# Surrogate-model predictions for known or invented materials

compound, symmetry, system, theory, remark, result
orthorhombic MoSbO₄, #74, -, ML-HSE06 hybrid DFT, -, predicted band gap 1.39 eV
triclinic Tb₂Ti₂PdO₆F₄, #2, -, ML-r2SCAN meta-GGA, -, modulus of rigidity (G) 58 GPa
film of Re₃Ir on a-Al₂O₃, -, -, ML-r2SCAN meta-GGA, a learned potential made the glass; this method failed a lab check, "effective gate work function φm,eff 4.50 eV"
tetragonal InBi(001)/tetragonal AlInAs₂(112) [zincblende (110)] junction, -, -, ML-r²SCAN+rVV10, this method failed a lab check, work of interfacial separation 0.36 J m-2
hexagonal Nb₉Ir₂AuN₆, #194, -, ML-r2SCAN meta-GGA, -, room-temperature resistivity 72 micro-ohm cm
cubic Cs₂SnCl₆(100)/orthorhombic ZnGeN₂(100) heterojunction, -, -, ML-r²SCAN+rVV10 with HSE06 band edges, -, band offset VBM(Cs₂SnCl₆) − VBM(ZnGeN₂) -1.55 eV
cubic ordered Cd₀.₂₅Zn₀.₇₅S, #215, "point defect Fe_Cd, in the growth that favours it most", ML-r²SCAN with HSE06 band edges, further charges may be stable, energy of defect formation with the Fermi level at the gap centre 0.12 eV
cubic La₃AsTe₃, #214, "(100) facet, from the bulk band edges", ML-r²SCAN+rVV10, -, ionization potential 4.77 eV
monoclinic RbPrCdS₃, #12, -, ML-r2SCAN meta-GGA, -, r2SCAN electronic dielectric constant 4.73
"KNb₀.₅Sb₀.₅O₃–CaTiO₃ heterointerface, (001) orientation, at the in-plane lattice constant of PbSnO₃", -, -, an ML model of a dielectric-dependent hybrid+SOC, this method failed a lab check, band offset VBM(KNb₀.₅Sb₀.₅O₃) − VBM(CaTiO₃) -0.38 eV
LiScTi2O6, Pmc21, -, ML-HSE06 hybrid DFT, -, predicted band gap 4.90 eV
ZnIn2SiSb4, I-42m, (102) surface, ML-r2SCAN meta-GGA, -, γ_surf 0.53 J m-2
cubic KRaGdWO₆, #216, -, ML-r2SCAN meta-GGA, -, static dielectric constant ε0 41.4
tetragonal Ag₂Zr₃Zn₂, #139, (001) facet, ML-RPBE, -, DFT-RPBE adsorption energy E_ads of Cl -1.01 eV
CeBeSc2N4, P1, -, ML-r2SCAN meta-GGA, -, formation energy -1.67 eV atom⁻¹
a-Al₀.₆P₀.₄O₁.₁₆N₀.₅/4H-SiC insulator-semiconductor interface, -, -, ML-r²SCAN with hybrid band edges, a learned potential made the glass; this method failed a lab check, band offset CBM(Al₀.₆P₀.₄O₁.₁₆N₀.₅) − CBM(4H-SiC) 1.93 eV
tetragonal O₄H₆PtN₃, #122, point defect V_N, ML-DD-RSH-CAM, further charges may be stable, charge-state transition level (+1/0) referenced to the VBM 1.82 eV
Hf14In2SiGe3B12, C2/m, (110) surface, ML-r2SCAN meta-GGA, -, γ_surf 2.19 J m-2
amorphous Si₁₇.₇Hf₁₅.₇O₆₆.₇, -, -, ML-r²SCAN+rVV10, a learned potential made the glass, ΔE_form -3.27 eV atom⁻¹
Ti₅Si₃/AlAs(110), -, -, ML-r2SCAN meta-GGA, -, interfacial energy per unit area (γ_int) 1.01 J m-2
orthorhombic BaMgO₂, #63, "point defect Al_Mg, in the growth that favours it most", ML-r²SCAN with HSE06 band edges, further charges may be stable, energy of defect formation with the Fermi level at the gap centre -1.30 eV
LaMn3Tl2Te7, P4/mmm, -, ML-r²SCAN+rVV10, -, unscreened plasma frequency 2.16 eV
orthorhombic ordered K₀.₅Rb₁.₅Ba₃AgBi₅, #19, -, ML-r²SCAN+rVV10, -, electron effective mass m* 0.60 m₀
orthorhombic Tl₃FeO₄, #62, -, ML-r²SCAN+U, -, mh* 2.27 m₀